A fitted model's guesses:

monolayer GaSe on ZrC(100); ML-r2SCAN+rVV10 with HSE06 band edges (remark: this method failed a lab check); electron barrier 0.5 eV
Tl2MgVF6 (Fm-3m); ML-r2SCAN+U and HSE06; electronic permittivity 3.0
MgCuNi2O4 (R-3m); ML-r²SCAN (remark: without LO-TO splitting); highest zone-center phonon frequency 577 cm-1
amorphous In69Zn16C15 oxide; ML-r2SCAN+rVV10 (remark: a learned potential made the glass); Young's modulus 99 GPa